# Surrogate-model predictions

1. C3Na3O9Y in Ama2: ML-DFT (r2SCAN) ΔH_f -2.17 eV atom⁻¹